a-Si₀.₇Dy₀.₃N₁.₂₃–GaN interface / ML-r²SCAN with hybrid band edges (remark: a learned potential made the glass; this method failed a lab check; 4f levels left out) / conduction band discontinuity ΔEc (positive if higher in the insulator) 1.38 eV
a-HoO₀.₉₁N₀.₃₉–4H-SiC interface / ML-r²SCAN with hybrid band edges (remark: a learned potential made the glass; this method failed a lab check; 4f levels left out) / conduction band discontinuity ΔEc (positive if higher in the insulator) -0.41 eV
a-Y₀.₅Zr₀.₅O₁.₅N₀.₁₇–InAs interface / ML-r²SCAN with hybrid band edges (remark: a learned potential made the glass; this method failed a lab check) / conduction band discontinuity ΔEc (positive if higher in the insulator) 2.92 eV
amorphous Al0.5Zn0.5O0.76N0.33 on Si / ML-r²SCAN with hybrid band edges (remark: a learned potential made the glass; this method failed a lab check) / conduction band discontinuity ΔEc (positive if higher in the insulator) 0.17 eV
a-Sc₂O₃–SiGe₃ interface / ML-r²SCAN with hybrid band edges (remark: a learned potential made the glass; this method failed a lab check) / conduction band discontinuity ΔEc (positive if higher in the insulator) 2.28 eV
a-Si₀.₈Sr₀.₂O₁.₈–WSe₂ monolayer interface / ML-r²SCAN with hybrid band edges (remark: a learned potential made the glass; this method failed a lab check) / conduction band discontinuity ΔEc (positive if higher in the insulator) 2.16 eV
a-Si₀.₉Nb₀.₁O₁.₇₆N₀.₂–4H-SiC interface / ML-r²SCAN with hybrid band edges (remark: a learned potential made the glass; this method failed a lab check) / conduction band discontinuity ΔEc (positive if higher in the insulator) 1.75 eV
a-Ca₂Ga₂O₅–WS₂ monolayer interface / ML-r²SCAN with hybrid band edges (remark: a learned potential made the glass; this method failed a lab check) / conduction band discontinuity ΔEc (positive if higher in the insulator) 1.93 eV
a-Tb₀.₉Ta₀.₁O₁.₃₇N₀.₁₅–GaN interface / ML-r²SCAN with hybrid band edges (remark: a learned potential made the glass; this method failed a lab check; 4f levels left out) / conduction band discontinuity ΔEc (positive if higher in the insulator) 1.40 eV
a-Hf₀.₆Sc₀.₄O₁.₈–GaAs interface / ML-r²SCAN with hybrid band edges (remark: a learned potential made the glass; this method failed a lab check) / conduction band discontinuity ΔEc (positive if higher in the insulator) 2.07 eV
a-Tm₀.₈La₀.₂O₁.₅–GaN interface / ML-r²SCAN with hybrid band edges (remark: a learned potential made the glass; this method failed a lab check; 4f levels left out) / conduction band discontinuity ΔEc (positive if higher in the insulator) 1.51 eV
a-Ti₀.₈La₀.₂O₁.₉–InAs interface / ML-r²SCAN with hybrid band edges (remark: a learned potential made the glass; this method failed a lab check) / conduction band discontinuity ΔEc (positive if higher in the insulator) 2.23 eV
a-SmNbO₄–GaN interface / ML-r²SCAN with hybrid band edges (remark: a learned potential made the glass; this method failed a lab check; 4f levels left out) / conduction band discontinuity ΔEc (positive if higher in the insulator) 1.18 eV
a-Si₀.₆As₀.₄O₂.₂–GaN interface / ML-r²SCAN with hybrid band edges (remark: a learned potential made the glass; this method failed a lab check) / conduction band discontinuity ΔEc (positive if higher in the insulator) 2.58 eV
a-La₀.₆Y₀.₄O₁.₂₉N₀.₁₄–Si interface / ML-r²SCAN with hybrid band edges (remark: a learned potential made the glass; this method failed a lab check) / conduction band discontinuity ΔEc (positive if higher in the insulator) 1.36 eV
amorphous B2Ca2O5 on Si / ML-r²SCAN with hybrid band edges (remark: a learned potential made the glass; this method failed a lab check) / conduction band discontinuity ΔEc (positive if higher in the insulator) 2.16 eV
a-HfSrO₃–InAlAs₂ interface / ML-r²SCAN with hybrid band edges (remark: a learned potential made the glass; this method failed a lab check) / conduction band discontinuity ΔEc (positive if higher in the insulator) 1.77 eV
a-Nb₀.₉Al₀.₁O₂.₄–4H-SiC interface / ML-r²SCAN with hybrid band edges (remark: a learned potential made the glass; this method failed a lab check) / conduction band discontinuity ΔEc (positive if higher in the insulator) -0.21 eV
a-Mg₀.₇Ca₀.₃O–GaN interface / ML-r²SCAN with hybrid band edges (remark: a learned potential made the glass; this method failed a lab check) / conduction band discontinuity ΔEc (positive if higher in the insulator) 1.01 eV
amorphous Er0.6Ca0.4O1.46Sr0.16 on 4H-SiC / ML-r²SCAN with hybrid band edges (remark: a learned potential made the glass; this method failed a lab check; 4f levels left out) / conduction band discontinuity ΔEc (positive if higher in the insulator) -0.34 eV
a-Al₀.₈Zr₀.₂O₁.₆–InAs interface / ML-r²SCAN with hybrid band edges (remark: a learned potential made the glass; this method failed a lab check) / conduction band discontinuity ΔEc (positive if higher in the insulator) 3.62 eV
a-La₀.₆Hf₀.₄O₁.₇–Si₃Ge interface / ML-r²SCAN with hybrid band edges (remark: a learned potential made the glass; this method failed a lab check) / conduction band discontinuity ΔEc (positive if higher in the insulator) 2.10 eV
amorphous B0.6Si0.4O1.24N0.31 on monolayer MoS2 / ML-r²SCAN with hybrid band edges (remark: a learned potential made the glass; this method failed a lab check) / conduction band discontinuity ΔEc (positive if higher in the insulator) 3.18 eV
a-Ho₀.₉Ca₀.₁O₁.₄₅–GaN interface / ML-r²SCAN with hybrid band edges (remark: a learned potential made the glass; this method failed a lab check; 4f levels left out) / conduction band discontinuity ΔEc (positive if higher in the insulator) 1.29 eV
a-Sm₀.₉Si₀.₁O₁.₅₅–SiGe interface / ML-r²SCAN with hybrid band edges (remark: a learned potential made the glass; this method failed a lab check; 4f levels left out) / conduction band discontinuity ΔEc (positive if higher in the insulator) 2.10 eV
amorphous Nb0.9La0.1O2.4 on Si / ML-r²SCAN with hybrid band edges (remark: a learned potential made the glass; this method failed a lab check) / conduction band discontinuity ΔEc (positive if higher in the insulator) 0.29 eV
a-As₀.₉N₀.₁O₂.₅–InP interface / ML-r²SCAN with hybrid band edges (remark: a learned potential made the glass; this method failed a lab check) / conduction band discontinuity ΔEc (positive if higher in the insulator) 1.69 eV
a-Ti₀.₈Si₀.₂O₁.₇₁N₀.₁₉–MoSe₂ monolayer interface / ML-r²SCAN with hybrid band edges (remark: a learned potential made the glass; this method failed a lab check) / conduction band discontinuity ΔEc (positive if higher in the insulator) 0.22 eV
a-Ba₀.₈Sc₀.₂O₁.₁–GaN interface / ML-r²SCAN with hybrid band edges (remark: a learned potential made the glass; this method failed a lab check) / conduction band discontinuity ΔEc (positive if higher in the insulator) 1.04 eV
a-Sn₀.₈Al₀.₂O₁.₉–GaN interface / ML-r²SCAN with hybrid band edges (remark: a learned potential made the glass; this method failed a lab check) / conduction band discontinuity ΔEc (positive if higher in the insulator) -0.83 eV
a-P₀.₉Sm₀.₁O₂.₄–Ge interface / ML-r²SCAN with hybrid band edges (remark: a learned potential made the glass; this method failed a lab check; 4f levels left out) / conduction band discontinuity ΔEc (positive if higher in the insulator) 4.70 eV
a-Ge₂Nb₂O₇–4H-SiC interface / ML-r²SCAN with hybrid band edges (remark: a learned potential made the glass; this method failed a lab check) / conduction band discontinuity ΔEc (positive if higher in the insulator) 0.16 eV